At the ML-r2SCAN level, crystalline Hf3WN4/amorphous Al2O3 (remark: a learned potential made the glass; this method failed a lab check) shows an effective work function of the metal on the dielectric of 4.87 eV.
At the ML-r2SCAN+rVV10 with HSE06 band edges level, an I4/mcm Pt3Ge(101)/Fm-3m MnO(100) Schottky contact (remark: this method failed a lab check) shows an electron barrier height of 1.57 eV.
According to ML-r2SCAN, the calcium tin arsenide Ca4SnAs4 in P-43n (remark: without LO-TO splitting) has a highest phonon wavenumber at q = 0 (without LO–TO splitting) of 239 cm-1.
According to ML-r2SCAN, the (100) face of titanium boride TiB4 in P4/mbm has a hydrogen adsorption energy calculated with the r²SCAN functional of -1.12 eV.